Estimated by a model fitted to DFT

With ML-r2SCAN+rVV10, we obtain for R-3m PtCoO2(0001) on Pm-3m Ca3BiN(100) (remark: this method failed a lab check: work of separation) a work of separation of 2.93 J/m². Calculations on P-3m1 MgBe2N2(0001) on R-3m NaLuS2(0001) with ML-r2SCAN+rVV10 yield a work of separation of 0.35 J/m². With ML-r2SCAN+rVV10, we obtain for P63/mmc BN(0001) on Pa-3 RuTe2(111) a work of separation of 0.33 J/m². Calculations on a film of C15 HfMo2(110) on orthorhombic ScGe(001) with ML-r2SCAN+rVV10 yield a work of separation of 3.64 J/m². With ML-r2SCAN+rVV10, we obtain for a film of hexagonal CuAlO2(11-20) on rocksaline MgMoN2(0001) a work of separation of 2.03 J/m². With ML-r2SCAN+rVV10, we obtain for a film of B2 TiTc(100) on trigonal Tm2O2S(01-11) (remark: this method failed a lab check: work of separation) a work of separation of 2.23 J/m². Calculations on a film of CsCl-type YbIn(110) on rhombohedral B6As(10-11) with ML-r2SCAN+rVV10 (remark: this method failed a lab check: work of separation) yield a work of separation of 2.49 J/m². Calculations on a film of orthorhombic Sr2PdO3(001) on cubic TiCoSb(110) with ML-r2SCAN+rVV10 yield a work of separation of 1.46 J/m². Calculations on a film of L12 NbIr3(100) on bcc Ta(110) with ML-r2SCAN+rVV10 yield a work of separation of 6.72 J/m². Calculations on a film of cubic HfN(100) on tetragonal Cu2HgSiTe4(001) with ML-r2SCAN+rVV10 (remark: this method failed a lab check: work of separation) yield a work of separation of 1.4 J/m². With ML-r2SCAN+rVV10, we obtain for a film of B2 TiRe(100) on perovskite YScO3(100) (remark: this method failed a lab check: work of separation) a work of separation of 2.34 J/m². Calculations on a film of tetragonal CoPt(100) on mullite-type Bi2Al4O9(001) with ML-r2SCAN+rVV10 (remark: this method failed a lab check: work of separation) yield a work of separation of 0.99 J/m². Calculations on a film of orthorhombic ScGe(111) on hexagonal ZrB2(0001) with ML-r2SCAN+rVV10 yield a work of separation of 3.33 J/m². Calculations on a film of cubic RuSi(100) on orthorhombic Na2PtO2(001) with ML-r2SCAN+rVV10 yield a work of separation of 1.1 J/m². With ML-r2SCAN+rVV10, we obtain for the Cu(001)–β-silicon nitride-structured Si3N4(10−10) interface (remark: this method failed its lab check) a work of separation of 1.96 J/m². With ML-r2SCAN+rVV10, we obtain for a film of cubic ScF3(110) on tetragonal CuInS2(110) a work of separation of 1.09 J/m². With ML-r2SCAN+rVV10, we obtain for a film of monoclinic CuAl(001) on orthorhombic CrB(010) a work of separation of 4.93 J/m². With ML-r2SCAN+rVV10, we obtain for a film of cubic TiW(111) [bcc (111)] on tetragonal W2B(001) a work of separation of 5.66 J/m². Calculations on Imma BaAg2(011) on Pnma SrCO3(001) with ML-r2SCAN+rVV10 (remark: this method failed a lab check: work of separation) yield a work of separation of 1.01 J/m². With ML-r2SCAN+rVV10, we obtain for a film of hexagonal TaSi2(0001) on cubic Fe(110) a work of separation of 5.04 J/m². Calculations on F-43m InSb(110) on Immm RbO(013) with ML-r2SCAN+rVV10 yield a work of separation of 0.24 J/m². Calculations on a film of tetragonal TiAl(110) on cubic Rb2TeCl6(110) with ML-r2SCAN+rVV10 (remark: this method failed a lab check: work of separation) yield a work of separation of 1.47 J/m². With ML-r2SCAN+rVV10, we obtain for a film of tetragonal TaO2(110) on tetragonal BaMoO4(101) (remark: this method failed a lab check: work of separation) a work of separation of 1.1 J/m². With ML-r2SCAN+rVV10, we obtain for a film of rock-salt GdSb(100) on hexagonal CdSe(10-10) (remark: this method failed a lab check: work of separation) a work of separation of 0.84 J/m².